A fitted model's guesses for possibly hypothetical materials (not calculations):

ML-r2SCAN run on NbO contact on ZnO(0001) finished: interfacial energy = -3.16 J m⁻²